## B₇₈N₂₂ glass (density 2.422 g/cm³)
ML-r2SCAN+rVV10 results
remark: a learned potential made the glass
formation energy: -0.24 eV/atom

## Lu₄₂Ge₄₀Sb₁₈ glass
ML-r2SCAN+rVV10 results
remark: a learned potential made the glass
formation energy: -0.59 eV/atom

## amorphous Ta61La32Al7 oxide
ML-r2SCAN+rVV10 results
remark: a learned potential made the glass
formation energy: -3.32 eV/atom

## (SiO₂)₀.₅₉(P₂O₅)₀.₁₅₆(SnO₂)₀.₂₅₄ glass
ML-r2SCAN+rVV10 results
remark: a learned potential made the glass
formation energy: -2.48 eV/atom

## (SnO₂)₀.₇₄(PbO)₀.₂₆ glass
ML-r2SCAN+rVV10 results
remark: a learned potential made the glass
formation energy: -1.69 eV/atom

## amorphous P19S78Ni3
ML-r2SCAN+rVV10 results
remark: a learned potential made the glass
formation energy: -0.09 eV/atom

## amorphous Zr58Ge38Ba4 oxide
ML-r2SCAN+rVV10 results
remark: a learned potential made the glass
formation energy: -2.91 eV/atom

## (HfO₂)₀.₈₁(Ga₂O₃)₀.₀₉₅(La₂O₃)₀.₀₉₅ glass
ML-r2SCAN+rVV10 results
remark: a learned potential made the glass
formation energy: -3.51 eV/atom